Estimated by a model fitted to DFT

estimated HSE06 run on monoclinic HfO2, first-neighbour pair formed by the C-on-O substitution and the Na interstitial (remark: shallow levels aren't counted) finished: +2/0 thermodynamic level (from VBM) = 2.67 eV
ML-estimated HSE06 run on cubic BN, 1NN complex of Y substituting for B with the Na-on-B substitution finished: energy gain upon Na_B(-1) + Y_B(0) → Na_B–Y_B(-1) = 1.12 eV
ML-predicted HSE06 run on α-quartz SiO2, Zn on Si's site next to interstitial Fe (remark: shallow levels aren't counted) finished: energy of the +1/0 transition above the valence band top = 2.22 eV
ML-predicted HSE06 run on zinc-blende ZnSe, nearest-neighbour pair of the Ta_Zn substitutional defect and Y on the Zn sublattice (remark: shallow levels aren't counted) finished: transition level below conduction band (+2/+1) = 0.55 eV